Surrogate-model predictions

We ran surrogate r2SCAN+rVV10 on Pm-3m NdZn(111) on Pm-3m Sc3InN(100) and found that its work of separation is 2.31 J/m². We ran surrogate r2SCAN+rVV10 on the Ti(0001)–TiAl-terminated antiperovskite-type Ti3AlN(001) interface (remark: this method has passed no lab check, and failed one on pairs that react) and found that its work of separation is 3.59 J/m². We ran surrogate r2SCAN+rVV10 on P-3m1 Mg3Sb2(01-11) on I4/mmm Ca4As2O(101) and found that its work of separation is 1.07 J/m². When the Al2O3(0001) (R-3c)/Na3Sb(0001) (P63/mmc) interface is calculated with surrogate r2SCAN+rVV10, the work of separation is 1.38 J/m². We ran surrogate r2SCAN+rVV10 on the Ag(100) (Fm-3m)/MnSb(10-10) (P63/mmc) interface and found that its work of separation is 1.46 J/m². We ran surrogate r2SCAN+rVV10 on the Ti3O(10-10) (P-31c)/MgAu(110) (Pm-3m) interface and found that its work of separation is 2.51 J/m². When the YAg(100) (Pm-3m)/Gd3GaO6(110) (Cmc21) interface is calculated with surrogate r2SCAN+rVV10 (remark: this method failed a lab check: work of separation), the work of separation is 2.16 J/m². We ran surrogate r2SCAN+rVV10 on the NbRh3(110) (Pm-3m)/Mo(111) (Im-3m) interface and found that its work of separation is 5.43 J/m². When Fm-3m LaMg3(100) on Cmc21 Ca3Ti2O7(100) is calculated with surrogate r2SCAN+rVV10 (remark: this method failed a lab check: work of separation), the work of separation is 1.53 J/m². When the Hf(10-11) (P63/mmc)/BaTe3(100) (P-421m) interface is calculated with surrogate r2SCAN+rVV10 (remark: this method failed a lab check: work of separation), the work of separation is 2.88 J/m². We ran surrogate r2SCAN+rVV10 on R3m ZrCl2(0001) on Fdd2 PdF4(110) and found that its work of separation is 0.75 J/m². When the NbIr(100) (P4/mmm)/Zn(0001) (P63/mmc) interface is calculated with surrogate r2SCAN+rVV10, the work of separation is 3.51 J/m². When the Ti2AlN(0001) (P63/mmc)/InNbO4(010) (P2/c) interface is calculated with surrogate r2SCAN+rVV10 (remark: this method failed a lab check: work of separation), the work of separation is 3.9 J/m². When the Pa(110) (I4/mmm)/Ru(10-11) (P63/mmc) interface is calculated with surrogate r2SCAN+rVV10, the work of separation is 5.81 J/m². We ran surrogate r2SCAN+rVV10 on I4/mmm VNi3(101) on Pnma IrSi(011) and found that its work of separation is 4.45 J/m². When the MgPd(110) (Pm-3m)/Ba3P4(100) (Fdd2) interface is calculated with surrogate r2SCAN+rVV10 (remark: this method failed a lab check: work of separation), the work of separation is 1.42 J/m². We ran surrogate r2SCAN+rVV10 on the YNi2(100) (Fd-3m)/Ta2Si(101) (I4/mcm) interface and found that its work of separation is 3.85 J/m². When the SrSnO3(010) (Pnma)/XeF4(10-2) (P21/c) interface is calculated with surrogate r2SCAN+rVV10, the work of separation is 0.83 J/m². We ran surrogate r2SCAN+rVV10 on the Nb3Au(111) (Pm-3n)/Cu3PSe4(010) (Pmn21) interface (remark: this method failed a lab check: work of separation) and found that its work of separation is 3.15 J/m². We ran surrogate r2SCAN+rVV10 on the Cs(111) (Im-3m)/V2AlC(0001) (P63/mmc) interface and found that its work of separation is 0.86 J/m². We ran surrogate r2SCAN+rVV10 on the Mo2B(001) (I4/mcm)/Pd3Te2(010) (Cmcm) interface and found that its work of separation is 3.44 J/m². When the TaNi2(112) (I4/mmm)/AgInTe2(001) (I-42d) interface is calculated with surrogate r2SCAN+rVV10 (remark: this method failed a lab check: work of separation), the work of separation is 2.91 J/m². When the Co2Si(101) (Pnma)/YGa2(10-11) (P6/mmm) interface is calculated with surrogate r2SCAN+rVV10, the work of separation is 3.35 J/m². When the Nb3Sn(110) (Pm-3n)/AgInTe2(110) (I-42d) interface is calculated with surrogate r2SCAN+rVV10 (remark: this method failed a lab check: work of separation), the work of separation is 2.43 J/m².